Estimates, from a fitted model

Table. ML-estimated C12 [GPa].
YbTl8Pb2I12Cl3 = 11
Ni2YO2N = 110
AlNa = 22
W3Sb5.56Te1.44 = 70
Zr2Tb2O7 = 110
VGdCe2O7 = 76
Ca5As3O12I = 47
V3.5Al0.5 = 120
Mn0.5Cr0.5 = 43
CdLiF3 = 48
DySm2PO7 = 80
F2 = 3.6
Re0.9Sc0.1 (P6_3/mmc, no. 194) = 220
HfBa3Si2O9 = 73
ErKCs2Br6 = 9
Nb0.08Zr0.92C0.94 = 110